Approximate values from a learned model for real and hypothetical materials (not simulated directly).

Within ML-r2SCAN, In₃GaP₄ (space group P-43m) is found to have an estimated Eg of 1.19 eV.